{"compound": "Rh (111)/single-layer phosphorene contact", "method": "ML-r2SCAN+rVV10", "unrelaxed work of separation W_sep [J/m²]": 3.8}
{"compound": "Ti (10-10)/single-layer BiOCl contact", "method": "ML-r2SCAN+rVV10", "unrelaxed work of separation W_sep [J/m²]": 4.9}
{"compound": "CoSi2 (111)/single-layer GeSe contact", "method": "ML-r2SCAN+rVV10", "unrelaxed work of separation W_sep [J/m²]": 1.2}
{"compound": "Co (0001)/single-layer GaTe contact", "method": "ML-r2SCAN+rVV10", "unrelaxed work of separation W_sep [J/m²]": 1.0}